Estimates, from a fitted model

Each compound, then its ML-estimated C44 [GPa]
CoF4Rb | 20.4
Eu0.2Gd0.8 | 21.6
Nd0.1Ti0.9 | 43.4
K0.6Cs0.4RbCl2 | 5.2
Mn0.03Sn0.97O2 | 99
Ta0.33Ni0.067Co0.268Al0.335 | 106
Ce0.09O2Ti0.91 | 76
PbMg0.4Nb0.6O3 | 70
Fe0.69Cu0.31 | 80
RuK2I6 [Fm-3m, no. 225] | 6.9
K3NaPr6Mo5O26 | 30.9
Tb0.4Ho0.6 | 23.7
CsBaF3 | 13.8
Pd5Mg2 | 62
Co3MgTa2O9 | 77
Ta2CaPb3O9 | 64
PdFeSe3 | 19.9
Nd0.77Ho0.23 | 19.0
CeAl1.98N0.02 [P63/mmc, no. 194] | 41.8
Li2YGe2N | 57
O0.76V0.24 | 14.0
YbTe3 | 16.7
Mo8LaO25 | 27.3
RbSmF4 | 19.1